Estimated by a model fitted to DFT

Pm$\bar{3}$m RbGeI$_3$(100) grown on Amm2 BaTiO$_3$(100) / ML-estimated r2SCAN+rVV10 / ideal work of separation: 0.62 J m-2
Cmcm Pd$_3$S(110) grown on P4/mmm MnIr(110) / ML-estimated r2SCAN+rVV10 / ideal work of separation: 3.33 J m-2
I4/mcm Ir$_3$Si(001) grown on P$\bar{4}$m2 AlGaAs$_2$(001) [zincblende (100)] / ML-estimated r2SCAN+rVV10 (remark: this method failed a lab check: work of separation) / ideal work of separation: 2.46 J m-2
Al(001) on top of OsB$_2$(110) (ruthenium diboride structure) / ML-estimated r2SCAN+rVV10 (remark: this method has passed no lab check, and failed one on pairs that react) / ideal work of separation: 2.81 J m-2
Im$\bar{3}$m W(100) grown on Pm$\bar{3}$m HoHg(111) / ML-estimated r2SCAN+rVV10 / ideal work of separation: 3.47 J m-2
Fm$\bar{3}$m Al(111) grown on I4/mmm In(110) / ML-estimated r2SCAN+rVV10 / ideal work of separation: 1.15 J m-2
P6/mmm MgB$_2$(10$\bar{1}$0) grown on F$\bar{4}$3m InSb(110) / ML-estimated r2SCAN+rVV10 (remark: this method failed a lab check: work of separation) / ideal work of separation: 1.18 J m-2
Fd$\bar{3}$m LiGa(100) grown on Pm$\bar{3}$m TbZn(100) / ML-estimated r2SCAN+rVV10 / ideal work of separation: 2.08 J m-2
Cmcm CaAg(111) grown on Cmcm YGe(010) / ML-estimated r2SCAN+rVV10 / ideal work of separation: 1.62 J m-2
R$\bar{3}$m CsICl$_2$(10$\bar{1}$1) grown on I$\bar{4}$2d CuInSe$_2$(101) / ML-estimated r2SCAN+rVV10 / ideal work of separation: 0.65 J m-2
P6$_3$/mmc NiAs(10$\bar{1}$0) grown on Im$\bar{3}$m K(100) / ML-estimated r2SCAN+rVV10 / ideal work of separation: 1.26 J m-2
Pnma Ir$_2$Si(001) grown on R$\bar{3}$m KYS$_2$(10$\bar{1}$1) / ML-estimated r2SCAN+rVV10 (remark: this method failed a lab check: work of separation) / ideal work of separation: 1 J m-2
Pnma NiGe(001) grown on P6$_3$/mmc Co(10$\bar{1}$0) / ML-estimated r2SCAN+rVV10 / ideal work of separation: 3.11 J m-2
P4/nmm AgLaOS(102) on I-42d CdGeAs2(101) / ML-estimated r2SCAN+rVV10 / ideal work of separation: 0.45 J m-2
P4/nmm TmOI(001) grown on P4$_2$/nmc HfO$_2$(001) / ML-estimated r2SCAN+rVV10 / ideal work of separation: 0.24 J m-2
P6$_3$/mmc Zr$_2$InN(10$\bar{1}$0) grown on R$\bar{3}$ Pd$_{20}$Te$_7$(11$\bar{2}$0) / ML-estimated r2SCAN+rVV10 / ideal work of separation: 2.4 J m-2
R$\bar{3}$m Ti$_5$Al$_2$C$_3$(0001) grown on C2/m Ga$_4$GeO$_8$(20$\bar{1}$) / ML-estimated r2SCAN+rVV10 (remark: this method failed a lab check: work of separation) / ideal work of separation: 3.91 J m-2
P6/mmm LaCu2(0001) on Pm-3n Nb3Sn(111) / ML-estimated r2SCAN+rVV10 / ideal work of separation: 3.66 J m-2
I4/mcm Hf$_2$Ge(211) grown on Fd$\bar{3}$m PrMg$_2$(111) / ML-estimated r2SCAN+rVV10 / ideal work of separation: 2.28 J m-2
Cmcm NbB(010) on Fm-3m Au(110) / ML-estimated r2SCAN+rVV10 / ideal work of separation: 3.92 J m-2
Cmcm YSi(111) grown on P6$_3$/m Nb$_3$S$_4$(10$\bar{1}$0) / ML-estimated r2SCAN+rVV10 / ideal work of separation: 1.99 J m-2
I4$_1$md NbP(101) grown on I4/mmm WSi$_2$(110) / ML-estimated r2SCAN+rVV10 / ideal work of separation: 3.31 J m-2
P63mc CdS(0001)A on P-62m CaAgAs(10-10) / ML-estimated r2SCAN+rVV10 / ideal work of separation: 1.25 J m-2
Ir(111) on top of ZnTiO$_3$(10$\bar{1}$4) (ilmenite structure) / ML-estimated r2SCAN+rVV10 (remark: this method failed a lab check: a work of adhesion's change between two substrates) / ideal work of separation: 1.44 J m-2